Estimates, from a fitted model

ML-estimated fundamental band gap [eV]
Mg1.7Cd0.3Ge, 0.53
H3DyTe3O12, 3.76
Sr1.9MnGe2C0.1O7, 3.54
SnAl2Li2Se6, 2.48
ZnSnInN3, 1.32
Al0.9Y0.1N, 5.06
YIn3Se6, 1.27
SiHg2S4 (space group I-4), 2.47